# Estimates from a network trained on simulations for known or invented materials (not first-principles results)

Formula	Space group	System	Functional	Remark	Result
ordered In₀.₇₅Ga₀.₂₅Sb	I-42m, tetragonal	interstitial Pd atom	an ML model of the study of a defect (r2SCAN+rVV10, against HSE06's band edges)	further charges may be stable	defect formation energy at mid-gap under the most favorable growth conditions 1.5 eV
AlLi₅O₄	Pbca, orthorhombic	N-on-O substitution, growth conditions giving the lowest defect formation energy	ML-r2SCAN with HSE06 band edges	further charges may be stable	defect formation enthalpy with the Fermi energy at midgap 1.8 eV
HfBe₂Ba₂O₆	Cm, monoclinic	native O interstitial, growth conditions giving the lowest defect formation energy	ML-r2SCAN with HSE06 band edges	further charges may be stable	defect formation enthalpy with the Fermi energy at midgap 0.7 eV
tilasite (CaMgAsO₄F)	-	Cl-on-O substitution, growth conditions giving the lowest defect formation energy	ML-r2SCAN with HSE06 band edges	further charges may be stable	defect formation enthalpy with the Fermi energy at midgap 1.7 eV
Al₂FeS₄	Fd-3m, cubic	native Al interstitial, growth conditions giving the lowest defect formation energy	ML-r2SCAN+rVV10 with HSE06 band edges	further charges may be stable	defect formation enthalpy with the Fermi energy at midgap 2.9 eV
HgIn4P4S	R3m	F on S's site, in the growth that favours it most	ML-r2SCAN+rVV10 with HSE06 band edges	further charges may be stable	defect formation enthalpy with the Fermi energy at midgap 0.7 eV
Be2SnGeAs4	I-4	Al on Be's site, in the growth that favours it most	ML-r2SCAN with HSE06 band edges	further charges may be stable	defect formation enthalpy with the Fermi energy at midgap 0.4 eV
SnCsF₅	P4/mmm, tetragonal	Ba-on-Cs substitution, growth conditions giving the lowest defect formation energy	ML-r2SCAN with HSE06 band edges	further charges may be stable	defect formation enthalpy with the Fermi energy at midgap -0.7 eV
PdSe2	Pbca	interstitial H	an ML model of the study of a defect (r2SCAN+rVV10, against HSE06's band edges)	further charges may be stable	defect formation energy at mid-gap under the most favorable growth conditions 1.4 eV
ordered ZnBeTe₀.₅Se₁.₅	Pc, monoclinic	Bi-on-Se substitution	an ML model of the study of a defect (r2SCAN, against HSE06's band edges, with one trapped carrier's self-interaction removed)	further charges may be stable	defect formation energy at mid-gap under the most favorable growth conditions 1.6 eV
CaSiO3	C2/c	La on Ca's site, in the growth that favours it most	ML-r2SCAN with HSE06 band edges	further charges may be stable	defect formation enthalpy with the Fermi energy at midgap -0.9 eV
TeO₂	P4₁2₁2, tetragonal	interstitial Mg atom, growth conditions giving the lowest defect formation energy	ML-r2SCAN with HSE06 band edges	further charges may be stable	defect formation enthalpy with the Fermi energy at midgap 2.5 eV
Sr4GeSi3O8(OH)8	P1	interstitial Sr, in the growth that favours it most	ML-r2SCAN+rVV10 with HSE06 band edges	further charges may be stable	defect formation enthalpy with the Fermi energy at midgap 3.9 eV
Si₂AsPCl₂	P3, trigonal	S-on-Cl substitution	an ML model of the study of a defect (r2SCAN+rVV10, against HSE06's band edges, with one trapped carrier's self-interaction removed)	further charges may be stable	defect formation energy at mid-gap under the most favorable growth conditions 1.1 eV
TiPb₄O₆	Cc, monoclinic	Mn-on-Ti substitution	an ML model of the study of a defect (r2SCAN, against HSE06's band edges)	further charges may be stable	defect formation energy at mid-gap under the most favorable growth conditions 0.4 eV
In₃CuSb₂Te₂	P-4m2, tetragonal	In vacancy defect, growth conditions giving the lowest defect formation energy	ML-r2SCAN with HSE06 band edges	further charges may be stable	defect formation enthalpy with the Fermi energy at midgap 2.0 eV
AgLaSrSe₂Te	Cmcm, orthorhombic	Ag vacancy defect, growth conditions giving the lowest defect formation energy	ML-r2SCAN+rVV10 with HSE06 band edges	further charges may be stable	defect formation enthalpy with the Fermi energy at midgap 0.3 eV
RhCuO₂	R-3m, rhombohedral	N-on-O substitution, growth conditions giving the lowest defect formation energy	ML-r2SCAN with HSE06 band edges	further charges may be stable	defect formation enthalpy with the Fermi energy at midgap 2.0 eV
Sn₃Hf₂Rb₆As₆Se₄O₃₀	P2₁, monoclinic	P-on-As substitution, growth conditions giving the lowest defect formation energy	ML-r2SCAN with HSE06 band edges	further charges may be stable	defect formation enthalpy with the Fermi energy at midgap 0.3 eV
GaYSr₂Te₅	Cmc2₁, orthorhombic	Ta-on-Te substitution, growth conditions giving the lowest defect formation energy	ML-r2SCAN+rVV10 with HSE06 band edges	further charges may be stable	defect formation enthalpy with the Fermi energy at midgap 3.8 eV
LaTlLi₂O₄	I-42m, tetragonal	Pb-on-Tl substitution, growth conditions giving the lowest defect formation energy	ML-r2SCAN with HSE06 band edges	further charges may be stable	defect formation enthalpy with the Fermi energy at midgap -0.2 eV
SnCs₅P₃	C2/m, monoclinic	Si-on-P substitution, growth conditions giving the lowest defect formation energy	ML-r2SCAN with HSE06 band edges	further charges may be stable	defect formation enthalpy with the Fermi energy at midgap 1.4 eV
MgZnOS	R3m	O on S's site, in the growth that favours it most	ML-r2SCAN with HSE06 band edges	further charges may be stable	defect formation enthalpy with the Fermi energy at midgap 0.8 eV
CdBe2Se3	Fdd2	S on Se's site	an ML model of the study of a defect (r2SCAN, against HSE06's band edges, with one trapped carrier's self-interaction removed)	further charges may be stable	defect formation energy at mid-gap under the most favorable growth conditions 0.1 eV